Estimated by a model fitted to DFT

Task: estimate the ML-predicted HSE06 result for a complex of a Zn atom occupying a Si lattice site and the Fe interstitial in 4H-SiC in P6_3mc (remark: shallow levels aren't counted).
Answer: transition level above valence band (0/-1) 1.56 eV

Task: estimate the surrogate HSE06 result for a complex of a F atom occupying an O lattice site and a Si atom occupying an O lattice site in monoclinic Ga2O3 (remark: shallow levels aren't counted).
Answer: transition level above valence band (+5/+3) 1.86 eV